Estimates, from a fitted model

For each compound: ML-estimated Vickers hardness [HV]; ML-estimated formation enthalpy [eV per atom]
Zr4GeC3 (No. 194): 489 -1.03
MoC2: 2924 -0.06
ScCu3B: 737 -0.30
SiRh3: 711 -0.55
Hf5Al3Cu: 685 -0.40
YbCo3: 345 -0.15
Fm-3m CoCuNiPt: 233 -0.10
Ce5Br4C5: 344 -1.23
SbSeCl: 72 -0.56
P213 NbSi: 1457 -0.63
Nb2SnN: 385 -0.72
Pd0.8Pt2.2: 76 -0.01
Pa-3 Pt0.27Ni0.73Sb0.57Bi1.35: 461 -0.20
Ta0.8Zr0.2N0.927: 2285 -1.37
Mo2TiNiC2: 1048 -0.40
Gd5Mg5Al12Fe4Ge6: 560 -0.49
CaAl3: 305 -0.28
V2InIr: 501 -0.32
Ni0.25Ti0.98Bi0.02S2: 477 -1.36
PbSe4Sn3: 63 -0.45
Ge2P2Se6: 164 -0.25
Ti0.1W0.9C: 2939 -0.25
MgH2Te2Sb8: 192 -0.10
Nb3B: 1468 -0.38